Output of a DFT surrogate for materials that may not exist (not first-principles results):

- BaLa3Sc2 (P4/mmm): ML-DFT (r2SCAN) imaginary part of the interband dielectric function at 0.75 eV 54
- CoHgF4 (Cmc21): ML-r2SCAN+U and HSE06 maximum longitudinal piezoelectric voltage coefficient g_33* 94 mV m/N
- monoclinic IrMg2Ge2 (C2/m, no. 12): ML-DFT (r2SCAN) energy width ΔE of the hyperbolic window 0.000 eV
- triclinic C13H15Br4N3F2Sn (P-1, no. 2): ML-r2SCAN+rVV10 predicted smallest direct band-gap energy E_g,dir 2.78 eV